| Compound | Functional | Remark | Electron barrier [eV] |
|---|---|---|---|
| cubic Pd (110) on top of cubic InSb (111)A | ML-r2SCAN+rVV10 with HSE06 band edges | this method failed a lab check | 0.01 |
| orthorhombic TiSi (210) on top of trigonal Ag$_{2}$BaS$_{2}$ (10$\bar{1}$1) | ML-r2SCAN+rVV10 with HSE06 band edges | this method failed a lab check | 0.31 |
| hexagonal La (0001) on top of trigonal CdAs$_{2}$O$_{6}$ (10$\bar{1}$0) | ML-r2SCAN+rVV10 with HSE06 band edges | this method failed a lab check | 0.04 |
| cubic VN (100) on top of rhombohedral RbErS$_{2}$ (10$\bar{1}$4), lattice match 3 | ML-r2SCAN+rVV10 with HSE06 band edges | this method failed a lab check; 4f levels left out | 1.03 |